Crystal; Theory; Remark; Result
GaxAl1−xAs (x = 0.5)/InxGa1−xAs (x = 0.5625) heterojunction, (110) orientation, at the in-plane lattice constant of In0.625Ga0.375As; ML-HSE06 + SOC; this method failed a lab check; CBO (In0.5625Ga0.4375As − Ga0.5Al0.5As) -0.52 eV
Si0.84375Ge0.09375Sn0.0625/germanium heterojunction, (001) orientation, at the in-plane lattice constant of Si0.5Ge0.5; ML-HSE06 + SOC; this method failed a lab check; CBO (Ge − Si0.84375Ge0.09375Sn0.0625) 0.46 eV
In0.0625Al0.3125Ga0.625As0.25P0.75/InAs on CdS0.625Se0.375(001); ML-HSE06 + SOC; this method failed a lab check; CBO (InAs − In0.0625Al0.3125Ga0.625As0.25P0.75) -0.69 eV
GaAs1−xPx (x = 0.125)/germanium heterojunction, (001) orientation, at the in-plane lattice constant of GaAs; ML-HSE06 + SOC; this method failed a lab check; CBO (Ge − GaAs0.875P0.125) -0.07 eV
CdS1−xSex (x = 0.875)/ZnxMg1−xTe (x = 0.75) heterojunction, (001) orientation, at the in-plane lattice constant of MgSe0.375Te0.625; ML-HSE06 + SOC; this method failed a lab check; CBO (Zn0.75Mg0.25Te − CdS0.125Se0.875) 1.32 eV
MgSe1−xTex (x = 0.9375)/HgxCd1−xTe (x = 0.1875) heterojunction, (001) orientation, at the in-plane lattice constant of Zn0.1875Cd0.8125Te; ML-HSE06 + SOC; this method failed a lab check; CBO (Hg0.1875Cd0.8125Te − MgSe0.0625Te0.9375) -1.20 eV
AlxGa1−xAs (x = 0.8125)/cadmium sulfide heterojunction, (110) orientation, at the in-plane lattice constant of GaAs; ML-HSE06 + SOC; this method failed a lab check; CBO (CdS − Al0.8125Ga0.1875As) -0.92 eV
ZnxCd1−xTe (x = 0.0625)/Cd0.6875Mg0.3125Se0.125Te0.875 heterojunction, (001) orientation, at the in-plane lattice constant of CdTe; ML-HSE06 + SOC; this method failed a lab check; CBO (Cd0.6875Mg0.3125Se0.125Te0.875 − Zn0.0625Cd0.9375Te) 0.14 eV
AlAs1−xPx (x = 0.5625)/In0.625Ga0.375As0.6875Sb0.3125 heterojunction, (001) orientation, at the in-plane lattice constant of GaAs; ML-HSE06 + SOC; this method failed a lab check; CBO (In0.625Ga0.375As0.6875Sb0.3125 − AlAs0.4375P0.5625) -0.18 eV
CdxMg1−xTe (x = 0.125)/In0.625Al0.125Ga0.25P heterojunction, (001) orientation, at the in-plane lattice constant of Zn0.125Cd0.875Te; ML-HSE06 + SOC; this method failed a lab check; CBO (In0.625Al0.125Ga0.25P − Cd0.125Mg0.875Te) -1.39 eV
cadmium sulfide/In0.25Al0.125Ga0.625As0.5Sb0.5 heterojunction, (001) orientation, at the in-plane lattice constant of InAs; ML-HSE06 + SOC; this method failed a lab check; CBO (In0.25Al0.125Ga0.625As0.5Sb0.5 − CdS) 0.24 eV
In0.4375Ga0.5625As0.1875P0.8125/ZnxMg1−xS (x = 0.0625) heterojunction, (001) orientation, at the in-plane lattice constant of GaSb; ML-HSE06 + SOC; this method failed a lab check; CBO (Zn0.0625Mg0.9375S − In0.4375Ga0.5625As0.1875P0.8125) 0.88 eV